Machine-learning estimates, not calculations

At the ML-estimated HSE06 level, the nearest-neighbour configuration of Nb on the Si sublattice and La substituting for Si in β-Si3N4 (space group P63/m) shows a binding energy (positive if they attract) (La_Si(0) + Nb_Si(+1) → La_Si–Nb_Si(+1)) of 0.55 eV.
According to ML-HSE06, S replacing an O atom beside Al at a Si site in sinoite (Si2N2O) has a binding energy (positive if they attract) (Al_Si(+1) + S_O(+2) → Al_Si–S_O(+3)) of 2.75 eV.
At the ML-HSE06 level, an extra, interstitial Cu atom beside S on the C site in 3C-SiC (space group F-43m) shows a binding energy (positive if they attract) (S_C(+2) + Cu_i(+1) → S_C–Cu_i(+3)) of -0.9 eV.
At the ML-estimated HSE06 level, interstitial Na as a nearest neighbour of an extra C atom between lattice sites in silicon (remark: shallow levels aren't counted) shows a 0/-1 thermodynamic level (from VBM) of 1.09 eV.
At the ML-estimated HSE06 level, the B_Zr-Ta_Zr pair in monoclinic ZrO2 (remark: shallow levels aren't counted) shows a +1/0 thermodynamic level below the CBM of 4.39 eV.
At the ML-estimated HSE06 level, Ca on Al's site next to Sr on Al's site in sapphire (Al2O3) (remark: shallow levels aren't counted) shows a (0/-1) level measured from the valence band maximum of 1.39 eV.
According to estimated HSE06, a complex of As on the Hf site and a Sn_Hf substitution in monoclinic HfO2 (remark: shallow levels aren't counted) has a -1/-3 level, VBM-referenced of 4.61 eV.
At the surrogate HSE06 level, silver substituting for silicon next to gallium at a silicon site in alpha-quartz SiO2 (space group P3221) (remark: shallow levels aren't counted) shows a position of the 0/-1 level above the VBM of 1.75 eV.
According to ML-predicted HSE06, a Ca_Ga substitution paired with a K_i interstitial in wurtzite GaN (space group P63mc) has a complex binding energy, Ca_Ga(0) + K_i(+1) → Ca_Ga–K_i(+1) of 0.36 eV.
At the estimated HSE06 level, a complex of arsenic in place of one nitrogen atom and substitutional gallium on the aluminum sublattice in wurtzite AlN (space group P63mc) (remark: shallow levels aren't counted) shows a +1/0 thermodynamic level (from VBM) of 1.3 eV.
At the ML-predicted HSE06 level, an oxygen vacancy paired with a carbon atom at an interstitial site in anatase TiO2 shows a binding energy of the +1 complex of 1.14 eV.
At the ML-HSE06 level, a nearest-neighbor pair of an extra, interstitial Fe atom and Hf on the In site in bixbyite In2O3 (space group Ia-3) (remark: shallow levels aren't counted) shows a ε(+2/+1) above the valence band maximum of 2.14 eV.
At the ML-HSE06 level, a complex of Ta replacing a Hf atom and an extra, interstitial Mn atom in HfZrO4 (space group Pc) (an ordered alloy) (remark: shallow levels aren't counted) shows a transition level below conduction band (0/-1) of 0.84 eV.
According to ML-HSE06, a complex of P in place of one O atom and Si on the Be site in wurtzite BeO (remark: shallow levels aren't counted) has a thermodynamic +1/-1 level above the valence band of 7.15 eV.